Sc-V-Pd compound Sc2VPd9 in P4/mmm
functional: ML-r²SCAN
ΔHf: -0.68 eV/atom

wolfram, dilute Bi impurity
functional: ML-r²SCAN
heat of solution with respect to the pure elemental solute: 3.99 eV

Zr3Ir deposited on silicon(111)
functional: ML-r²SCAN
areal energy density of the interface: -0.49 J m-2

radium beryllium antimonide Ra2BeSb2 in I-42d, (001) surface
functional: ML-r2SCAN+rVV10
γ_surf: 0.50 J m-2

hafnium strontium sulfide Hf2Sr3S3 in Pm
functional: ML-G0W0 with spin-orbit coupling
estimated Eg: 0.41 eV

HfCrAsO6 in P-31c, (2-1-12) surface
functional: ML-r2SCAN+U
γ_surf: 1.40 J m-2

palladium in P6_3/mmc, dilute Sn impurity
functional: ML-r²SCAN
heat of solution with respect to the pure elemental solute: -1.95 eV

Zr in the Ta matrix (T = 900 K)
functional: ML-r²SCAN
ΔG_seg (bulk → GB): -0.51 eV

calcium indium phosphide Ca3In2P4 in C2/c, K_Ca, in the growth that favours it most
functional: ML-r2SCAN+rVV10 with HSE06 band edges
remark: further charges may be stable
formation energy with the Fermi level at midgap: 0.15 eV

Ti-Al compound TiAl5 in P-1, (100) surface
functional: ML-PBEsol
γ_surf: 1.29 J m-2

Mn2AsYbO6 in P1
functional: ML-r2SCAN+U and HSE06
static dielectric constant: 15.6

Fe3InO6 in P1
functional: ML-HSEsol
estimated Eg: 3.19 eV

zinc nickel silicide Zn2Ni3Si in R-3m, (10-11) surface
functional: ML-r²SCAN
DFT-r2SCAN adsorption energy of atomic sulfur: -1.86 eV

Bi in R-3m, dilute W solute
functional: ML-r2SCAN+rVV10
heat of solution with respect to the pure elemental solute: 3.96 eV

V2PrBa3GeO10 in P-1
functional: ML-HSE06
ion-clamped dielectric constant: 4.76

CrSeO4F in P-1
functional: ML-r2SCAN+U
electron band mass: 1.95 mₑ